hexagonal Ge6 Ho1 V6 (space group P6/mmm) — ML-estimated cell parameter c: 5.5 ångströms
Hf0.94Cu0.06O2 — ML-estimated band gap: 4.78 eV
Co1 Ga2 Li1 — ML-estimated Debye temperature Θ_D: 333 kelvin
Ge1 O6 V2 — ML-estimated linear thermal expansion coefficient: 6.8 10⁻⁶/K
Be1 Nd2 O4 — ML-estimated high-frequency dielectric constant: 3.53
Tl2CdSnS4 — ML-estimated lattice part of the thermal conductivity: 0.71 W/(m K)
Cs2Cd0.12Hg5.88S7 — ML-estimated band gap: 1.67 eV
C0.95Sn0.05 — ML-estimated band gap: 3.61 eV